Estimates, from a fitted model

# ML-estimated band gap [eV]; ML-estimated modulus of rigidity [gigapascals]; ML-estimated highest Raman-active frequency [cm⁻¹]
Li0.04Pb0.96O, 2.32, 16.7, 482
AlH5CI2.5Br0.5N2, 3.10, 5.7, 3079
Na4AlNi3O8 [R-3m], 1.02, 61, 625
Al0.09Ga0.91PO4, 7.03, 28.3, 1194
As4C4CaK2, 2.71, 7.3, 1357
K2HgTe2, 1.90, 7.8, 167
Si4O0.2P3.8Ru, 1.86, 81, 542
CuNdP2S6, 2.39, 19.5, 587
Ba0.03CaS4Sr2.97, 4.13, 35.9, 261
F4Se0.1Te0.9, 5.15, 9.8, 678
Fe5La3O12, 2.02, 59, 729
AgRb3S9Te, 2.22, 9.1, 452
Ge0.09Te0.2Pb0.8Se0.91, 0.45, 16.8, 153
Li0.95Na0.05Bi3Cl2O4, 3.33, 23.7, 613
Ca2.33Lu1.67Bi3, 0.18, 26.4, 179
BiS8Te2V, 1.08, 14.4, 467
CuAl0.93Ga0.07O2, 3.41, 84, 790
H7SeIN8, 3.20, 5.7, 3201
Br6K3Pr, 4.92, 7.0, 183
Ag2Ga2GeSe6, 1.96, 18.5, 297
KLaSe4Sn, 2.07, 11.7, 245
K1.4Cs0.6FeF5, 3.71, 17.4, 574
RbGe5BO12, 4.81, 41.4, 1180
B2Cl8MnRb2S2, 3.65, 6.4, 830